Estimates for ideal, clean interfaces

ML-predicted r²SCAN+rVV10 gives a LaOF(101)/rhombohedral MoS2(0001) stack an ideal work of separation of 0.4 J/m^2.

ML-predicted r²SCAN+rVV10 predicts that a W2C(101)/Nb3Ge(111) stack has an ideal work of separation of 5.23 J/m^2.

ML-predicted r²SCAN+rVV10 predicts that Im-3m Ra(110) on Im-3m Nb(110) has an ideal work of separation of 1.4 J/m^2.

ML-predicted r²SCAN+rVV10 predicts that P42/mnm MoO2(101) on Pm-3m Ni3Si(111) has an ideal work of separation of 2.19 J/m^2.

ML-predicted r²SCAN+rVV10 gives P42/ncm AuI(001) on Fm-3m ZrO2(111) an ideal work of separation of 0.29 J/m^2.

ML-predicted r²SCAN+rVV10 gives a ScB2(11-20)/hexagonal C(0001) stack an ideal work of separation of 0.73 J/m^2.

ML-predicted r²SCAN+rVV10 gives Cmcm CrB(111) on Pm-3m PaIr3(100) an ideal work of separation of 4.79 J/m^2.

ML-predicted r²SCAN+rVV10 gives a ZrRu(110)/MgI2(0001) stack (remark: this method failed a lab check: work of separation) an ideal work of separation of 0.43 J/m^2.

ML-predicted r²SCAN+rVV10 predicts that a Ni3S2(10-11)/KMgH3(100) stack (remark: this method failed a lab check: work of separation) has an ideal work of separation of 0.73 J/m^2.

ML-predicted r²SCAN+rVV10 gives a LaB6(111)/SnSe(010) [Cmcm] stack (remark: this method failed a lab check: work of separation) an ideal work of separation of 0.61 J/m^2.

ML-predicted r²SCAN+rVV10 predicts that a BaSb2O6(10-12)/AlGaN2(100) [wurtzite (11-20)] stack has an ideal work of separation of 2.08 J/m^2.

ML-predicted r²SCAN+rVV10 predicts that a ZrGe(110)/PtSb(10-10) stack has an ideal work of separation of 1.93 J/m^2.

ML-predicted r²SCAN+rVV10 predicts that a Re(10-11)/TiSi2(010) [Fddd] stack has an ideal work of separation of 4.74 J/m^2.

ML-predicted r²SCAN+rVV10 gives a monoclinic BiVO4(010)/K2PdCl4(001) stack an ideal work of separation of 0.23 J/m^2.

ML-predicted r²SCAN+rVV10 gives a MgS(100)/ZnTe(110) stack an ideal work of separation of 0.23 J/m^2.

ML-predicted r²SCAN+rVV10 predicts that C2/m CuAl(11-2) on P4/mbm Ta3B2(110) has an ideal work of separation of 4.12 J/m^2.

ML-predicted r²SCAN+rVV10 predicts that V(110) in contact with LaInO3(001) (remark: this method failed a lab check: a work of adhesion's change between two substrates) has an ideal work of separation of 3.95 J/m^2.

ML-predicted r²SCAN+rVV10 gives P63/mmc Nd(0001) on I4/m Nb5Se4(110) an ideal work of separation of 1.94 J/m^2.

ML-predicted r²SCAN+rVV10 predicts that a LaMg3(110)/Ho(10-10) stack has an ideal work of separation of 2.05 J/m^2.

ML-predicted r²SCAN+rVV10 gives a TiSi(110)/CaPtO3(110) stack (remark: this method failed a lab check: work of separation) an ideal work of separation of 4.58 J/m^2.

ML-predicted r²SCAN+rVV10 gives a ScPt(110)/Ba3MgNb2O9(11-20) stack (remark: this method failed a lab check: work of separation) an ideal work of separation of 1.76 J/m^2.

ML-predicted r²SCAN+rVV10 gives a LaZn(100)/Sr3Ti2O7(001) stack (remark: this method failed a lab check: work of separation) an ideal work of separation of 1.64 J/m^2.

ML-predicted r²SCAN+rVV10 gives a Rh(110)/Sr3P4(100) stack (remark: this method failed a lab check: work of separation) an ideal work of separation of 3.63 J/m^2.

ML-predicted r²SCAN+rVV10 gives P6/mmm YGa2(10-11) on I4/m Ti5Te4(100) an ideal work of separation of 0.74 J/m^2.

ML-predicted r²SCAN+rVV10 predicts that a HfGe2(021)/Au(111) stack has an ideal work of separation of 2.05 J/m^2.

ML-predicted r²SCAN+rVV10 gives a K(110)/Mg2Ge(110) stack (remark: this method failed a lab check: work of separation) an ideal work of separation of 0.69 J/m^2.

ML-predicted r²SCAN+rVV10 gives a NdCd(100)/TiN(100) stack an ideal work of separation of 1.6 J/m^2.

ML-predicted r²SCAN+rVV10 predicts that Pm-3m ScPt(110) on Cmcm Sr3Sn2O7(100) (remark: this method failed a lab check: work of separation) has an ideal work of separation of 1.25 J/m^2.

ML-predicted r²SCAN+rVV10 predicts that a TiW(111) [bcc (111)]/AlB2-type YSi2(11-20) stack has an ideal work of separation of 3.46 J/m^2.

ML-predicted r²SCAN+rVV10 gives Cmcm BaPd(010) on Pm-3m Pd3Sn(100) an ideal work of separation of 2.01 J/m^2.

ML-predicted r²SCAN+rVV10 predicts that a CoPt(001)/CdTe(100) stack (remark: this method failed a lab check: work of separation) has an ideal work of separation of 2.03 J/m^2.

ML-predicted r²SCAN+rVV10 predicts that an YScO3(001)/Ga2AsP(112) [zincblende (110)] stack has an ideal work of separation of 1.62 J/m^2.